Surrogate-model predictions

## α-quartz SiO2, nearest-neighbor pair of N substituting for O and Be replacing a Si atom
surrogate HSE06 results
binding energy of the complex formed via Be_Si(-1) + N_O(0) → Be_Si–N_O(-1): 1.72 eV

## wurtzite AlN [P63mc], nearest-neighbour configuration of Te substituting for N and the Sr-on-Al substitution
estimated HSE06 results
binding energy (attraction positive) for Sr_Al(0) + Te_N(+1) → Sr_Al–Te_N(+1): 1.37 eV